## Ca2InB2Si3O12F (space group P-1, triclinic)
ML-r2SCAN results
predicted band gap Eg: 5.26 eV

## NaMo2SbO8 (space group C2/c, monoclinic)
ML-r2SCAN results
effective mass (holes): 3.5 m0

## monolayer GeS on PdTe2
ML-r2SCAN+rVV10 with HSE06 band edges results
remark: this method failed a lab check
barrier height ΦBn: 1.44 eV

## BaGaC (space group Cmcm, orthorhombic), neutral C monovacancy, C-rich
ML-r2SCAN results
defect formation energy: 1.87 eV

## strontium molybdate (space group I41/a, tetragonal), H interstitial
ML-HSE06 results
remark: further charges may be stable
charge-state transition level (+/0) referenced to the VBM: 3.90 eV

## Ag7Au2Ga2Ge (space group Imm2, orthorhombic)
ML-r2SCAN results
formation energy from the elements: 0.02 eV per atom

## ZrAlHf2N2 (space group P63/mmc, hexagonal)
ML-r2SCAN results
modulus of elasticity in shear: 131 GPa

## InBiO3 (space group P63/mmc, hexagonal)
ML-HSEsol results
low-frequency dielectric constant: 38.7

## Sr14CaMn7Ni2As16 (space group Ibam, orthorhombic)
ML-r2SCAN+rVV10 results
electron effective mass: 2.63 m0

## (110) Nb2AuAl surface (space group P4/mmm, tetragonal)
ML-r2SCAN results
adsorption energy of NH3 calculated with the r²SCAN functional: -1.03 eV

## NbNi6Te2 (space group I4mm, tetragonal)
ML-r2SCAN results
predicted band gap Eg: 0.00 eV

## Ta5B12 (space group R-3m, rhombohedral)
ML-r2SCAN results
r2SCAN plasma frequency: 5.33 eV

## interface of KNbO3 with SrSn0.25Hf0.75O3 on a (001) Ba0.5Ca0.5HfO3 substrate
an ML model of a dielectric-dependent hybrid+SOC results
remark: this method failed a lab check
conduction band offset Ec(SrHf0.75Sn0.25O3) − Ec(KNbO3): 3.19 eV

## (010) AlPO4·2H2O surface (space group P21/c, monoclinic), from the bulk band edges
ML-HSE06 results
ionisation energy: 8.63 eV

## amorphous silicon aluminum oxynitride (Al/(Si+Al) = 0.18, N/(N+O) = 0.62)
ML-r2SCAN with HSE06's shift results
remark: a learned potential made the glass; this method failed a lab check
predicted Eg (Tauc): 5.01 eV

## ThRhGa (space group Pnma)
ML-r2SCAN results
ħω_p: 3.20 eV